Neural-network predictions for real and hypothetical materials

- NpNbO4 (C2/c): ML-r2SCAN+U largest spin moment within a sphere 3.36 μB
- Tb2CoPdN (P4/mmm): ML-r²SCAN (remark: 4f moments left out) largest spin moment within a sphere 1.24 μB
- FeTiSnO6 (P2): ML-r2SCAN+U largest spin moment within a sphere 3.83 μB
- Al8Co3Ni2Mo (C2/m): ML-r²SCAN largest spin moment within a sphere 0.76 μB
- Al3Zn2CoAsRh7 (R-3m): ML-r²SCAN largest spin moment within a sphere 2.18 μB
- La4Sc2Ni3C6 (P-4): ML-r²SCAN largest spin moment within a sphere 0.35 μB
- Ba3CrNp2O9 (P-3m1): ML-r2SCAN+U largest spin moment within a sphere 2.50 μB
- Sc2AlVO6 (R3): ML-r2SCAN+U largest spin moment within a sphere 1.52 μB